| compound | space group | theory | result |
|---|---|---|---|
| Pd₃Mg₃Ge₂Pt | P-62m | ML-DFT-r2SCAN | width of hyperbolic range 0.000 eV |
| Al₅In₄Na | P4/mmm | ML-DFT-r2SCAN | universal anisotropy index 0.81 |
| CrCsB₂O₄F₂ | C2/c | ML-r2SCAN+U | magnetisation 0.221 T |
| Cd₂MgF₆ | P-31m | ML-DFT-r2SCAN | Poisson ratio 0.338 |